Values estimated by a neural network for possibly hypothetical materials (not first-principles results)

Within ML-DFT (r2SCAN), NaSn2Y(100) surface (I2_13) is found to have a work function Φ of 3.35 eV. Within ML-r²SCAN+rVV10 with HSE06 band edges, antisite As on the Sb sublattice (AsSb) in AsCdK4Sb (R3m) (in the growth regime where the defect forms most readily) (remark: further charges may be stable) is found to have a formation energy with the Fermi level at midgap of -0.04 eV. Within ML-DFT (PBEsol), Ni2Bi3 (R-3c) is found to have a resistivity ρ at 300 K of 29.7 uOhm cm. SrPdAu2 (R-3m) was studied in ML-DFT (r2SCAN), where its unscreened plasma frequency equals 4.30 eV.